{"compound": "Ir(111) on NaTaO3(010) (orthorhombic perovskite structure)", "method": "ML-r2SCAN+rVV10 with HSE06 band edges", "Schottky barrier height for electrons [eV]": 0.99}
{"compound": "Ag(001) on MgSiN2(100) (β-NaFeO2 structure)", "method": "ML-r2SCAN+rVV10 with HSE06 band edges", "Schottky barrier height for electrons [eV]": 3.41}